Estimates, from a fitted model

Columns: ML-estimated mean atomic volume [Å³ per atom]; ML-estimated formation enthalpy [eV per atom]
monoclinic PuCl<sub>4</sub> (plutonium tetrachloride) [No. 13], 27.8 -2.00
UIn<sub>11</sub>Pd<sub>7</sub>, 20.0 -0.53
UW<sub>2</sub>, 18.82 0.06
orthorhombic UV<sub>2</sub>CuO<sub>8</sub> [No. 62], 13.02 -2.50
K6Th3Co2I22, 41.5 -1.30
K<sub>6</sub>U<sub>2</sub>W<sub>4</sub>O<sub>21</sub>, 16.98 -2.59
UH6Cl2O5, 13.06 -1.55
BaU2Bi2, 33.5 -0.48
Cs<sub>2</sub>MgTh<sub>9</sub>S<sub>9</sub>, 26.7 -1.82
tetragonal B<sub>4</sub>Ru<sub>4</sub>Th [No. 137], 12.03 -0.50
Li4Zn3Sn2Po, 20.2 -0.40
Ba₂UTe₃O₁₁, 17.31 -2.26
Na<sub>4</sub>Mo<sub>3</sub>Si<sub>3</sub>U<sub>4</sub>Cs<sub>3</sub>O<sub>10</sub>, 18.69 -2.02
cubic UNiPd [No. 216], 16.74 -0.41
USi<sub>4</sub>Ru, 16.12 -0.53
Ca2ThS6 [P42/nmc], 22.5 -1.87
Cs3NpF4O2, 22.4 -3.15
Rb<sub>0.8</sub>K<sub>0.2</sub>UO<sub>3</sub>, 16.27 -3.15
KUSeO<sub>6</sub>F, 16.36 -2.27
H<sub>5</sub>NbO<sub>8</sub>Rb<sub>2</sub>Th, 13.13 -2.15
MgPuO<sub>3</sub>, 12.09 -3.31
RhDyH<sub>2</sub>C<sub>2</sub>UO<sub>9</sub>, 12.24 -2.15
Np8H4F2IN2, 17.50 -1.18
Na<sub>6</sub>U<sub>3</sub>W<sub>5</sub>O<sub>27</sub>, 14.64 -2.55